At the ML-r2SCAN level, CaMg2PN (Cmcm) (at 300 K) shows a volumetric heat capacity at constant volume of 2.06 MJ/(m³ K).
At the ML-r2SCAN+rVV10 level, CuSeO4 (C2/c) (at 300 K) shows a volumetric heat capacity at constant volume of 2.18 MJ/(m³ K).
At the ML-r2SCAN+U level, YFeTeO6 (P-1) (at 300 K) shows a volumetric heat capacity at constant volume of 2.51 MJ/(m³ K).
At the ML-r2SCAN+rVV10 level, AcCdTlSe3 (Cm) (at 300 K) shows a volumetric heat capacity at constant volume of 1.32 MJ/(m³ K).
At the ML-r2SCAN+U level, Mg2Ca3O8 (C2/m) (at 300 K) shows a volumetric heat capacity at constant volume of 2.73 MJ/(m³ K).
According to ML-r2SCAN+U, Cr2TaVO6 (P21/c) (at 300 K) has a volumetric heat capacity at constant volume of 2.97 MJ/(m³ K).
At the ML-r2SCAN level, KBaZr2F11 (I4/m) (at 300 K) shows a volumetric heat capacity at constant volume of 2.49 MJ/(m³ K).
According to ML-r2SCAN, Cs6WP4 (P63mc) (at 300 K) has a volumetric heat capacity at constant volume of 1.02 MJ/(m³ K).